* YSiLaOxNy glass (Y:Si:La = 49:37:14, O:N = 60:40): ML-r2SCAN+rVV10 (remark: a learned potential made the glass) density ρ 4.68 g/cc